Estimates from a network trained on simulations for materials that may not exist:

formula  symmetry  system  functional  remark  result
Ba₃Sc₂WO₉  P-3m1, no. 164  O vacancy defect  an ML model of the study of a defect (r2SCAN, against HSE06's band edges, with one trapped carrier's self-interaction removed)  further charges may be stable  mid-gap defect formation energy in the most favourable chemical-potential limit -1.56 eV
Sr₁₆RuSi₇O₃₂  P1, no. 1  substitutional N on the O site, in the growth regime where the defect forms most readily  ML-r2SCAN with HSE06 band edges  further charges may be stable  energy of defect formation with the Fermi level at the gap centre 2.10 eV
TlIn₃Te₄  I422, no. 97  In vacancy defect, in the growth regime where the defect forms most readily  ML-r2SCAN with HSE06 band edges  further charges may be stable  energy of defect formation with the Fermi level at the gap centre 0.33 eV
Cu₃PSe₂S₂  Pmn2₁, no. 31  substitutional Er on the Cu site  an ML model of the study of a defect (r2SCAN, against HSE06's band edges)  further charges may be stable  mid-gap defect formation energy in the most favourable chemical-potential limit 3.15 eV
MgSb₂O₄  P4₂/mbc, no. 135  substitutional Li on the Mg site, in the growth regime where the defect forms most readily  ML-r2SCAN with HSE06 band edges  further charges may be stable  energy of defect formation with the Fermi level at the gap centre 0.84 eV
YBi(PO₄)₂  I-4m2, no. 119  Y self-interstitial, in the growth regime where the defect forms most readily  ML-r2SCAN with HSE06 band edges  further charges may be stable  energy of defect formation with the Fermi level at the gap centre 5.51 eV
KYbP₂O₇  P-4, no. 81  K vacancy defect, in the growth regime where the defect forms most readily  ML-r2SCAN with HSE06 band edges  further charges may be stable  energy of defect formation with the Fermi level at the gap centre 0.34 eV
BaCaSi  Pnma, no. 62  Cu interstitial defect  an ML model of the study of a defect (r2SCAN, against HSE06's band edges)  further charges may be stable  mid-gap defect formation energy in the most favourable chemical-potential limit 0.77 eV
Ca₆PdHf₅Br₃₆  P321, no. 150  substitutional Li on the Ca site  an ML model of the study of a defect (r2SCAN+rVV10, against HSE06's band edges, with one trapped carrier's self-interaction removed)  further charges may be stable  mid-gap defect formation energy in the most favourable chemical-potential limit 0.74 eV
K₂Ca₂US₆  C2/m, no. 12  K-on-S antisite, in the growth regime where the defect forms most readily  ML-r2SCAN+rVV10 with HSE06 band edges  further charges may be stable  energy of defect formation with the Fermi level at the gap centre 1.63 eV
ordered GeTe₀.₅S₁.₅  I-4, no. 82  S-on-Te antisite, in the growth regime where the defect forms most readily  ML-r2SCAN+rVV10 with HSE06 band edges  further charges may be stable  energy of defect formation with the Fermi level at the gap centre -0.03 eV
melilite-type Ba₂MgGe₂O₇  -  Au interstitial defect, in the growth regime where the defect forms most readily  ML-r2SCAN with HSE06 band edges  further charges may be stable  energy of defect formation with the Fermi level at the gap centre 2.25 eV
ZnAlAsS  R3m, no. 160  substitutional Li on the Zn site, in the growth regime where the defect forms most readily  ML-r2SCAN with HSE06 band edges  further charges may be stable  energy of defect formation with the Fermi level at the gap centre 0.25 eV
AgGaTe₂  Pna2₁, no. 33  Te self-interstitial, in the growth regime where the defect forms most readily  ML-r2SCAN with HSE06 band edges  further charges may be stable  energy of defect formation with the Fermi level at the gap centre 1.81 eV
SrMg₃TiN₄  I4₁/a, no. 88  H interstitial defect, in the growth regime where the defect forms most readily  ML-r2SCAN with HSE06 band edges  further charges may be stable  energy of defect formation with the Fermi level at the gap centre 0.95 eV
ZnSe  P3₂21, no. 154  Se-on-Zn antisite, in the growth regime where the defect forms most readily  ML-r2SCAN+rVV10 with HSE06 band edges  further charges may be stable  energy of defect formation with the Fermi level at the gap centre 1.54 eV